Surrogate-model predictions

{"formula": "HfGeTe4 (010) on InGaN2 (100) [wurtzite (11-20)]", "xc": "surrogate r2SCAN+rVV10", "work of separation per unit area [J/m^2]": 0.43}
{"formula": "interface between Pt (001) and CeO2 (111)", "xc": "surrogate r2SCAN+rVV10", "remark": "this method failed a lab check: a work of adhesion's change between two substrates", "interface separation energy [J/m^2]": 1.54}